At the ML-r2SCAN+rVV10 level, orthorhombic Ba₂GeSe (space group Cmcm) shows a Young's modulus of elasticity of 51 GPa.